ML estimates for materials that may not exist

ML-r2SCAN+U run on Sb5V2O12 in C2, No. 5 finished: predicted energy band gap = 1.62 eV
ML-r2SCAN+rVV10 run on RuBr3 in bilayer form (remark: this method failed a lab check) finished: ideal work of separation = 0.230 J/m2